Estimates, from a fitted model

ML-estimated a-axis lattice constant [nm]
Ag₀.₉₁Sb₀.₀₉ [P6₃/mmc, No. 194]: 0.784
Tb₃Se₄O₁₂F [P6₃mc, No. 186]: 1.008
Ca₄I₆O [P6₃mc, No. 186]: 0.884
Mn₆Si₆Er [P6/mmm, No. 191]: 0.5401
LiZnSnAu [F4̄3m, No. 216]: 0.652
PdCaP₂ [P6̄2m, No. 189]: 0.652
Zn₀.₀₅Cd₀.₉₅Se [F4̄3m, No. 216]: 0.6222
ErP2Pd2 [I4/mmm]: 0.3996
Eu₃CaMoO₉ [P3, No. 143]: 0.883
ZnBa₂FeH₈ [P3̄m1, No. 164]: 0.658
Ta₁₂Co₂.₉₁Pb₂.₀₉ [I4/mmm, No. 139]: 0.686
Dy₂Al₈Co [P4/mmm, No. 123]: 0.4459
VAgS₂ [P3̄m1, No. 164]: 0.3471
EuPd₃Se₄ [Pm3̄, No. 200]: 0.701
VMoRu [Im3̄m, No. 229]: 0.3439
CrSbWO₆ [P3̄1c, No. 163]: 0.5138